ML-r²SCAN+rVV10 predicts that the (100) surface of LaO(O2) in Pmmn has a surface energy per unit area of 0.7 J/m².
ML-r²SCAN predicts that the (100) surface of AgSi8O6 in P2/c has a surface energy per unit area of 0.9 J/m².
ML-r²SCAN+rVV10 gives the tetragonal Li₄MgIn₂GeTe₄Se₄ (112) surface in No. 111 a surface energy per unit area of 0.5 J/m².
ML-r²SCAN gives the hexagonal WRe₂C (101̄2) surface in No. 194 a surface energy per unit area of 3.2 J/m².
ML-r²SCAN+rVV10 gives the cubic LaS (110) surface in No. 225 a surface energy per unit area of 1.2 J/m².
ML-r²SCAN predicts that the tetragonal Rb₃Ni₂F₇ (001) surface in No. 136 has a surface energy per unit area of 0.2 J/m².
ML-PBEsol predicts that the rhombohedral LiIn₃ (101̄4) surface in No. 166 has a surface energy per unit area of 0.5 J/m².
ML-r²SCAN+U predicts that the (100) surface of Cs3LiIrO4 in C2/c has a surface energy per unit area of 0.3 J/m².